Surrogate-model predictions

the Ta(110)/graphite-type C(0001) interface was studied in ML-estimated r²SCAN+rVV10 (remark: this method failed its lab check), where its work of separation equals 1.18 J/m².
Within ML-estimated r²SCAN+rVV10, a film of cubic HoMg(100) on cubic LiF(100) (remark: this method failed a lab check: work of separation) is found to have a work of separation of 0.5 J/m².
Within ML-estimated r²SCAN+rVV10, I-42m Cu2CdSiTe4(103) on R-3m AgScO2(0001) is found to have a work of separation of 1.17 J/m².
Fm-3m Pt(110) on Pca21 Bi2MoO6(120) was studied in ML-estimated r²SCAN+rVV10 (remark: this method failed a lab check: work of separation), where its work of separation equals 1.39 J/m².
Within ML-estimated r²SCAN+rVV10, a film of tetragonal SrGa₄(103) on tetragonal SrHBr(001) (remark: this method failed a lab check: work of separation) is found to have a work of separation of 0.3 J/m².
a film of cubic PtAl(111) on trigonal SrZn₂P₂(0001) was studied in ML-estimated r²SCAN+rVV10 (remark: this method failed a lab check: work of separation), where its work of separation equals 2.31 J/m².
a film of tetragonal NbP(101) on hexagonal Sc₂O₂S(0001) was studied in ML-estimated r²SCAN+rVV10 (remark: this method failed a lab check: work of separation), where its work of separation equals 0.99 J/m².
P-3m1 CaMg2Sb2(0001) on P-4m2 InGaP2(001) [zincblende (100)] was studied in ML-estimated r²SCAN+rVV10, where its work of separation equals 1.08 J/m².
a film of hexagonal Ti(0001) on cubic Li(111) was studied in ML-estimated r²SCAN+rVV10, where its work of separation equals 1.9 J/m².
Within ML-estimated r²SCAN+rVV10, a film of cubic Co₂MnGa(110) on monoclinic Ca₃WO₆(10-1) (remark: this method failed a lab check: work of separation) is found to have a work of separation of 1.79 J/m².
Im-3m Ta(110) on I-4 Cu2ZnSnS4(100) was studied in ML-estimated r²SCAN+rVV10 (remark: this method failed a lab check: work of separation), where its work of separation equals 2.96 J/m².
the Cu₃Au(111)/Y-terminated YB₂(11−21) interface was studied in ML-estimated r²SCAN+rVV10 (remark: this method has passed no lab check, and failed one on pairs that react), where its work of separation equals 2.33 J/m².
Within ML-estimated r²SCAN+rVV10, Fd-3m TiW(100) [bcc (100)] on P6/mmm FeSn(0001) is found to have a work of separation of 3.91 J/m².
Within ML-estimated r²SCAN+rVV10, a film of cubic YRh₂(100) on orthorhombic ZrSi(010) is found to have a work of separation of 3.87 J/m².
Within ML-estimated r²SCAN+rVV10, a film of orthorhombic YScO₃(100) on cubic ThNiSn(110) is found to have a work of separation of 1.38 J/m².
Fm-3m Na2S(111) on R-3c Al2O3(01-12) was studied in ML-estimated r²SCAN+rVV10, where its work of separation equals 0.54 J/m².
Within ML-estimated r²SCAN+rVV10, Im-3m W(100) on C2/m Ga4GeO8(001) (remark: this method failed a lab check: work of separation) is found to have a work of separation of 3.41 J/m².
Within ML-estimated r²SCAN+rVV10, a film of cubic InP(100) on orthorhombic Rh₂S₃(100) is found to have a work of separation of 1.55 J/m².
P-6m2 MoP(10-10) on Fd-3m C(110) was studied in ML-estimated r²SCAN+rVV10 (remark: this method failed a lab check: work of separation), where its work of separation equals 2.95 J/m².
a film of trigonal Ba₅Ta₄O₁₅(0001) on cubic Na₂O(111) was studied in ML-estimated r²SCAN+rVV10, where its work of separation equals 0.84 J/m².
a film of cubic InAs(100) on cubic TiPtSn(100) was studied in ML-estimated r²SCAN+rVV10, where its work of separation equals 2.38 J/m².
a film of orthorhombic TiSi(110) on cubic FeNi₃(100) was studied in ML-estimated r²SCAN+rVV10, where its work of separation equals 4.41 J/m².
Pm-3m TiTc(110) on I4/mcm Ta2Si(211) was studied in ML-estimated r²SCAN+rVV10, where its work of separation equals 5.08 J/m².
Within ML-estimated r²SCAN+rVV10, a film of TiSi₂(010) [Cmcm] on tetragonal ZrO₂(100) (remark: this method failed a lab check: work of separation) is found to have a work of separation of 2.56 J/m².
a film of hexagonal Ta₄AlC₃(0001) on tetragonal IrO₂(110) was studied in ML-estimated r²SCAN+rVV10, where its work of separation equals 4.68 J/m².
the Tl(0001)/TaN-terminated ε-TaN-type TaN(0001) interface was studied in ML-estimated r²SCAN+rVV10 (remark: this method has passed no lab check, and failed one on pairs that react), where its work of separation equals 1.16 J/m².
P4/mmm TiAl(001) on Fm-3m HoS(100) was studied in ML-estimated r²SCAN+rVV10, where its work of separation equals 2.47 J/m².
the Ir(111)/YTaO₄(−111) interface was studied in ML-estimated r²SCAN+rVV10 (remark: this method failed a lab check: a work of adhesion's change between two substrates), where its work of separation equals 1.28 J/m².
Within ML-estimated r²SCAN+rVV10, a film of rhombohedral BiFeO₃(11-20) on orthorhombic LaRhO₃(001) is found to have a work of separation of 2.74 J/m².
a film of tetragonal TaRu(101) on cubic ErAs(100) was studied in ML-estimated r²SCAN+rVV10, where its work of separation equals 2.5 J/m².
Within ML-estimated r²SCAN+rVV10, a film of cubic FeNi₃(111) on tetragonal Pd₄S(100) is found to have a work of separation of 3.48 J/m².
Within ML-estimated r²SCAN+rVV10, P63/mmc Tl(0001) on P6/mmm ZrB2(10-11) is found to have a work of separation of 1.62 J/m².